Approximate values from a learned model (not first-principles results).

Within ML-r2SCAN with HSE06 band edges, a Ta-on-Y antisite (Ta_Y) in TaYO4 (C2/c, #15) (growth conditions giving the lowest defect formation energy) (remark: further charges may be stable) is found to have a formation energy with Fermi level in mid gap of -0.99 eV.
Within an ML model of the study of a defect (r2SCAN, against HSE06's band edges), a substitutional In impurity at the Cu site (In_Cu) in Sn3Zn3Cu6Se4S8 (Cm, #8) (remark: further charges may be stable) is found to have a defect's formation energy in mid-gap, under the growth that favours it of 1.15 eV.
A vacancy on the S sublattice (V_S) in Ga2Ag2TeS3 (C2, #5) (growth conditions giving the lowest defect formation energy) was studied in ML-r2SCAN with HSE06 band edges (remark: further charges may be stable), where its formation energy with Fermi level in mid gap equals 1.34 eV.
A substitutional Li impurity at the Mg site (Li_Mg) in HgMgTe2 (I-42d, #122) (growth conditions giving the lowest defect formation energy) was studied in ML-r2SCAN+rVV10 with HSE06 band edges (remark: further charges may be stable), where its formation energy with Fermi level in mid gap equals 0.23 eV.
Within an ML model of the study of a defect (r2SCAN+rVV10, against HSE06's band edges), a substitutional Ge impurity at the As site (Ge_As) in Sm2As4O9 (P-1, #2) (remark: further charges may be stable) is found to have a defect's formation energy in mid-gap, under the growth that favours it of 1.31 eV.
Within ML-r2SCAN with HSE06 band edges, O on Se's site in RuPSe (P21/c) (in the growth that favours it most) (remark: further charges may be stable) is found to have a formation energy with Fermi level in mid gap of 2.19 eV.
Within ML-r2SCAN with HSE06 band edges, a substitutional B impurity at the Si site (B_Si) in SrSiH6 (R-3m, #166) (growth conditions giving the lowest defect formation energy) (remark: further charges may be stable) is found to have a formation energy with Fermi level in mid gap of 1.99 eV.
An interstitial S atom (S_i) in CaGeO3 (R-3, #148) was studied in an ML model of the study of a defect (r2SCAN, against HSE06's band edges) (remark: further charges may be stable), where its defect's formation energy in mid-gap, under the growth that favours it equals 4.35 eV.
Within ML-r2SCAN+rVV10 with HSE06 band edges, a substitutional F impurity at the Se site (F_Se) in SiSe2 (P21/c, #14) (growth conditions giving the lowest defect formation energy) (remark: further charges may be stable) is found to have a formation energy with Fermi level in mid gap of 1.66 eV.
Within ML-r2SCAN with HSE06 band edges, a substitutional N impurity at the O site (N_O) in AlLaO3 (Pna21, #33) (growth conditions giving the lowest defect formation energy) (remark: further charges may be stable) is found to have a formation energy with Fermi level in mid gap of 1.32 eV.
Within ML-r2SCAN+rVV10 with HSE06 band edges, a substitutional Cl impurity at the S site (Cl_S) in HgS (F-43m, #216) (growth conditions giving the lowest defect formation energy) (remark: further charges may be stable) is found to have a formation energy with Fermi level in mid gap of -0.25 eV.
A vacancy on the Bi sublattice (V_Bi) in Bi2SrO4 (C2/c, #15) (growth conditions giving the lowest defect formation energy) was studied in ML-r2SCAN with HSE06 band edges (remark: further charges may be stable), where its formation energy with Fermi level in mid gap equals 2.97 eV.
A substitutional P impurity at the Al site (P_Al) in AlN (P63mc, #186) (growth conditions giving the lowest defect formation energy) was studied in ML-r2SCAN with HSE06 band edges (remark: further charges may be stable), where its formation energy with Fermi level in mid gap equals 2.19 eV.
Within ML-r2SCAN with HSE06 band edges, a substitutional Al impurity at the Sn site (Al_Sn) in WSnCu6Se8 (F-43m, #216) (growth conditions giving the lowest defect formation energy) (remark: further charges may be stable) is found to have a formation energy with Fermi level in mid gap of -0.10 eV.
A substitutional Al impurity at the Si site (Al_Si) in RuFeTiSi (F-43m, #216) (growth conditions giving the lowest defect formation energy) was studied in ML-r2SCAN with HSE06 band edges (remark: further charges may be stable), where its formation energy with Fermi level in mid gap equals -0.47 eV.
Within ML-r2SCAN with HSE06 band edges, a vacancy on the Zn sublattice (V_Zn) in Zn2AgSbS4 (I-4, #82) (growth conditions giving the lowest defect formation energy) (remark: further charges may be stable) is found to have a formation energy with Fermi level in mid gap of 0.27 eV.
F on S's site in CuCdGaS3 (Cm) (in the growth that favours it most) was studied in ML-r2SCAN with HSE06 band edges (remark: further charges may be stable), where its formation energy with Fermi level in mid gap equals 1.06 eV.
A substitutional Mg impurity at the In site (Mg_In) in InAlAg2Se4 (I-4, #82) (growth conditions giving the lowest defect formation energy) was studied in ML-r2SCAN with HSE06 band edges (remark: further charges may be stable), where its formation energy with Fermi level in mid gap equals 0.32 eV.
Within ML-r2SCAN with HSE06 band edges, a P-on-Se antisite (P_Se) in Sr3BSe3P (P63/mmc, #194) (growth conditions giving the lowest defect formation energy) (remark: further charges may be stable) is found to have a formation energy with Fermi level in mid gap of 1.58 eV.
Within ML-r2SCAN with HSE06 band edges, a substitutional Sc impurity at the H site (Sc_H) in C13H9N3O2 (P21, #4) (growth conditions giving the lowest defect formation energy) (remark: further charges may be stable) is found to have a formation energy with Fermi level in mid gap of 4.06 eV.
Within ML-r2SCAN with HSE06 band edges, a vacancy on the F sublattice (V_F) in GaZnCaF7 (P21/c, #14) (growth conditions giving the lowest defect formation energy) (remark: further charges may be stable) is found to have a formation energy with Fermi level in mid gap of 0.04 eV.
Interstitial Ge in GeSi (F-43m) (in the growth that favours it most) was studied in ML-r2SCAN with HSE06 band edges (remark: further charges may be stable), where its formation energy with Fermi level in mid gap equals 3.82 eV.
A substitutional Ga impurity at the Cu site (Ga_Cu) in Cu3PSe2S2 (Pmn21, #31) was studied in an ML model of the study of a defect (r2SCAN, against HSE06's band edges) (remark: further charges may be stable), where its defect's formation energy in mid-gap, under the growth that favours it equals 2.14 eV.
Within ML-r2SCAN with HSE06 band edges, C on O's site in Li2(OH)I (Pnma) (in the growth that favours it most) (remark: further charges may be stable) is found to have a formation energy with Fermi level in mid gap of 5.62 eV.